{"compound": "TiSe2 contact to monolayer PdSe2", "method": "ML-r²SCAN+rVV10 with HSE06 band edges", "remark": "this method failed a lab check", "electron barrier [eV]": 1.61}
{"compound": "Sn8Bi", "space_group": "I4/mmm, no. 139", "method": "ML-PBEsol", "bulk modulus [GPa]": 54}
{"compound": "Pd3Sn on diamond(001)", "method": "ML-r²SCAN with HSE06 band edges", "remark": "this method failed a lab check", "electron barrier [eV]": 4.38}
{"compound": "BaSnO3(100)/TiC(100) interface", "method": "ML-r²SCAN+rVV10", "remark": "this method failed a lab check", "work of separation [J/m²]": 2.23}
{"compound": "BeTe(100)/MgIn2S4(100) heterostructure", "method": "ML-r²SCAN+rVV10 with HSE06 band edges", "valence offset (film less substrate) [eV]": 1.92}
{"compound": "junction between InxGa1−xP (x = 0.5) and In0.4375Al0.5625As0.25P0.75 on a (001) InP substrate", "method": "ML-HSE06+SOC", "remark": "this method failed a lab check", "hole barrier from the first layer into the second [eV]": 0.20}
{"compound": "junction between In0.5Al0.1875Ga0.3125Sb and InxAl1−xSb (x = 0.5625) on a (001) In0.375Al0.625Sb substrate", "method": "ML-HSE06+SOC", "remark": "this method failed a lab check", "hole barrier from the first layer into the second [eV]": 0.09}
{"compound": "YBe11Zn2AgPbS15", "space_group": "C2/m, no. 12", "method": "ML-r²SCAN+D4", "predicted band gap [eV]": 1.07}